* W5Mo2Te14 in Ama2: ML-r²SCAN+rVV10 and r²SCAN total IR intensity 1028 km/mol
* Sc₈Si₃Ge₃ in R3̄c, #167: ML-r²SCAN total IR intensity 8685 km/mol
* Ag₂FeSiSe₄ in Pc, #7: ML-r²SCAN and HSE06 total IR intensity 1385 km/mol
* SiGe2RuRh8O20 in C2/m: ML-r²SCAN total IR intensity 19813 km/mol
* NaGeAs in P6₃mc, #186: ML-r²SCAN+rVV10 and r²SCAN total IR intensity 383 km/mol
* MgIn₂TiN₄ in I4̄2m, #121: ML-r²SCAN total IR intensity 9234 km/mol
* Sn₂SiSe₆ in C2/c, #15: ML-r²SCAN+rVV10 and r²SCAN total IR intensity 2043 km/mol
* Sr₂Hf₂Se₃S₃ in P2₁/c, #14: ML-r²SCAN total IR intensity 5411 km/mol